Predictions of a model fitted to DFT

We ran ML-r²SCAN on CaV₁₂Cu₂As₇P₂ in I4/mmm, tetragonal and found that its colour CIELAB (L*) is 74.9.